crystal, functional, remark, energy of formation [eV/atom]
amorphous W70Pd21Ir9, ML-r²SCAN, a learned potential made the glass, 0.30